Machine-learning estimates, not calculations

formula, theory, remark, work of separation [J/m²]
Ir₃Si(110) (I4/mcm)/Bi₂O₂S(110) (Pnnm) stack, ML-r2SCAN+rVV10, this method failed a lab check: work of separation, 1.92
Pmmn Cu3Sn(001) on Fm-3m NbN(100), ML-r2SCAN+rVV10, -, 1.34
Nb₄O₅(100) (P4₂/nmc)/ScPt(110) (Pm3̄m) stack, ML-r2SCAN+rVV10, -, 3.28
Ti₂AlC(0001) (P6₃/mmc)/MgB₄(001) (Pnma) stack, ML-r2SCAN+rVV10, this method failed a lab check: work of separation, 4.79
Pm-3m MgAg(110) on Im-3m Nb(111), ML-r2SCAN+rVV10, -, 2.55
Ir(001) on Sn-ended Zr2SnC(0001) (211 MAX structure), ML-r2SCAN+rVV10, "this method has passed no lab check, and failed one on pairs that react", 4.34
Ag(001) on a CaZrO₃(001) substrate, ML-r2SCAN+rVV10, this method failed a lab check: a work of adhesion's change between two substrates, 0.78
P6/mmm NbB2(0001) on P63mc AlN(0001)A, ML-r2SCAN+rVV10, this method failed a lab check: work of separation, 4.4
TaIrTe₄(001) (Pmn2₁)/BiCuS₂(001) (Pnma) stack, ML-r2SCAN+rVV10, this method failed a lab check: work of separation, 0.44
Pm-3n V3Ge(110) on Fm-3m HfN(100), ML-r2SCAN+rVV10, -, 4.41
Fd-3m MgCu2(111) on Pm-3m TiRu(111), ML-r2SCAN+rVV10, -, 3.41
NbSe₃(101̄) (P2₁/m)/NiAs(101̄0) (P6₃/mmc) stack, ML-r2SCAN+rVV10, -, 0.4
P-3m1 La2O2Se(0001) on Fmmm Cs2P3(111), ML-r2SCAN+rVV10, -, 0.29
Zr(0001) (P6₃/mmc)/MoO₂(101̄) (P2₁/c) stack, ML-r2SCAN+rVV10, -, 3.81
Ca(001) on CaSnO3(001) (orthorhombic perovskite structure), ML-r2SCAN+rVV10, this method failed a lab check: a work of adhesion's change between two substrates, 3.13
Ge₄As₂Te₇(0001) (R3̄m)/Cs₂SnCl₆(111) (Fm3̄m) stack, ML-r2SCAN+rVV10, -, 0.22
Pm-3m YAg(111) on Fd-3m MgCu2(111), ML-r2SCAN+rVV10, -, 3.11
AlF₃(112̄0) (R3̄c)/RbTbSe₂(101̄1) (R3̄m) stack, ML-r2SCAN+rVV10, -, 0.61
P6/mmm LaCu2(10-11) on I4mm Pb2ZrTiO6(110) [perovskite (100)], ML-r2SCAN+rVV10, this method failed a lab check: work of separation, 1.84
TaB₂(101̄1) (P6/mmm)/V₈N(100) (P4₂/mnm) stack, ML-r2SCAN+rVV10, -, 5.42
F-43m BeTe(110) on I-42d CuGaSe2(103), ML-r2SCAN+rVV10, -, 0.41
P-62m Pd2Si(10-10) on P63/mmc CrSb(10-10), ML-r2SCAN+rVV10, -, 2.11
Fm-3m Cu(111) on Pmmn RuB2(001), ML-r2SCAN+rVV10, -, 3.33
PdCoO₂(0001) (R3̄m)/Nb₅Ge₃(110) (I4/mcm) stack, ML-r2SCAN+rVV10, -, 5.5
Sn(110) (I4₁/amd)/MgPdF₆(0001) (R3̄) stack, ML-r2SCAN+rVV10, this method failed a lab check: work of separation, 2.97
CoPt(101) (P4/mmm)/Li(100) (Im3̄m) stack, ML-r2SCAN+rVV10, -, 2.63
NiGe(001) (Pnma)/CaSb₂O₆(101̄1) (P3̄1m) stack, ML-r2SCAN+rVV10, this method failed a lab check: work of separation, 1.4
HoRh(100) (Pm3̄m)/AlGaN₂(100) (Pmc2₁) [wurtzite (11-20)] stack, ML-r2SCAN+rVV10, this method failed a lab check: work of separation, 2.78
Sc₂C(0001) (P3̄m1)/K₂PtCl₆(111) (Fm3̄m) stack, ML-r2SCAN+rVV10, this method failed a lab check: work of separation, 3.02
AlTi₄N₃(0001) (P6₃/mmc)/SiO₂(101̄0) (P3₂21) stack, ML-r2SCAN+rVV10, this method failed a lab check: work of separation, 3.76
YAg(100) (Pm3̄m)/ScB₂(112̄0) (P6/mmm) stack, ML-r2SCAN+rVV10, -, 3.33
Au(111) on a WC-terminated W₂C(110) substrate, ML-r2SCAN+rVV10, "this method has passed no lab check, and failed one on pairs that react", 2.79